Estimates from a network trained on simulations (not calculations):

[ML-HSE06] C4H8Cl2N8Zn (P-1), (011) surface, from the bulk band edges: ionization energy = 7.72 eV
[ML-r2SCAN+rVV10 with HSE06 band edges] LaScO₃ (100)/Sb₂S₃ (100) junction: valence offset (film less substrate) = -1.68 eV
[ML-r2SCAN] amorphous Bi88La12 oxide (remark: a learned potential made the glass): static dielectric constant = 24.2
[ML-r2SCAN] orthorhombic calcium thiogallate (Cccm, no. 66): hole mass = 0.87 m_e
[ML-HSE06] triclinic MgAl₂Si₂O₈ (P-1, no. 2), Al-on-Si antisite defect (remark: further charges may be stable): transition level above valence band (+1/0) = 0.01 eV
[ML-HSE06] triclinic Sr₃Ti₂O₇ (P1, no. 1), (01-2) slab, from the bulk band edges: ionization energy = 6.42 eV
[ML-HSE06 on a learned potential's paths] orthorhombic K₂RuONI₅ (Pnma, no. 62), K vacancy diffusion, ion charge: 1, path: the easiest: migration barrier = 0.54 eV
[ML-r2SCAN with HSE06 band edges] BaAgP3O9 (P212121), Nd on Ag's site, in the growth that favours it most (remark: further charges may be stable): formation energy with Fermi level in mid gap = 3.78 eV
[ML-r2SCAN with HSE06 band edges] cubic quicklime (Fm-3m, no. 225), Ca-site Al, at the chemical potential limit most favorable to the defect (remark: further charges may be stable): formation energy with Fermi level in mid gap = 0.17 eV
[ML-r2SCAN] monoclinic Sc₂Se₂S (C2/m, no. 12) (remark: without LO-TO splitting): highest zone-center phonon frequency = 331 cm-1
[ML-r2SCAN+rVV10] monoclinic Sc₁₀Co₅I₁₆Cl₈ (C2/m, no. 12): predicted band gap = 0.12 eV
[ML-r2SCAN+rVV10 with HSE06 band edges] monoclinic Ba₂CaAl₂As₄ (C2/m, no. 12), As-site Si, at the chemical potential limit most favorable to the defect (remark: further charges may be stable): formation energy with Fermi level in mid gap = 1.01 eV